# Machine-learning estimates

formula & symmetry & functional & elastic constant (C11) [GPa] \\
\hline
ordered BaTe0.75S0.25 & Cmmm & ML-r2SCAN+rVV10 & 65 \\
K2CuF4 & Cc & ML-DFT (r2SCAN) & 69 \\
Tm4Tl3Ga2Ni3Ir2 & P6_3/mmc & ML-DFT (r2SCAN) & 174 \\
Ti3CoNi2 & P4/mmm & ML-DFT (r2SCAN) & 228 \\
Pt2CuIn & I4/mmm & ML-DFT (r2SCAN) & 247 \\
Li2GaLaTe4 & P6_3/m & ML-r2SCAN+rVV10 and r2SCAN & 52 \\
MnGeSb2 & I-42d & ML-DFT (r2SCAN) & 67 \\
TiCr2Mn3 & P4/mmm & ML-DFT (r2SCAN) & 158 \\
HfAlZn3 & Cmcm & ML-DFT (r2SCAN) & 191 \\
LaMnCrO5 & Pbam & ML-r2SCAN+U & 253 \\
Hf4GaC2 & Cmcm & ML-DFT (r2SCAN) & 326 \\
CaAsF5 & P21/c & ML-DFT (r2SCAN) & 58 \\